ML-DFT-r2SCAN gives monoclinic GaSn2Zr2 [No. 15] a bulk elastic modulus of 99 GPa.
ML-DFT-r2SCAN gives tetragonal Pt2Pd2Ni [No. 139] a bulk elastic modulus of 216 GPa.
ML-DFT-r2SCAN predicts that orthorhombic Bi4SbNb3O16 [No. 25] has a bulk elastic modulus of 100 GPa.
ML-DFT-r2SCAN predicts that orthorhombic TaTi3C4 [No. 65] has a bulk elastic modulus of 285 GPa.
ML-DFT-r2SCAN gives Ti2Ni3Cu3 [R32] a bulk elastic modulus of 178 GPa.
ML-DFT-r2SCAN predicts that cubic InCuRhZr [No. 216] has a bulk elastic modulus of 154 GPa.
ML-DFT-r2SCAN predicts that monoclinic La4Te9Ga24 [No. 12] has a bulk elastic modulus of 46 GPa.
ML-DFT-r2SCAN gives tetragonal Ag2PdMo [No. 129] a bulk elastic modulus of 144 GPa.
ML-r²SCAN+U predicts that rhombohedral Sn15Zn16PO48 [No. 146] has a bulk elastic modulus of 169 GPa.
ML-DFT-r2SCAN predicts that hexagonal PdAs [No. 194] has a bulk elastic modulus of 134 GPa.
ML-r²SCAN+rVV10 predicts that orthorhombic Nb2O5 [No. 59] has a bulk elastic modulus of 149 GPa.
ML-DFT-r2SCAN gives hexagonal AlYEr [No. 175] a bulk elastic modulus of 55 GPa.